Surrogate-model predictions

crystal  case  theory  remark  -2/-3 ionization level above the VBM [eV]
4H-SiC  beryllium replacing a silicon atom beside gold on the carbon site  surrogate HSE06  shallow levels aren't counted  2.92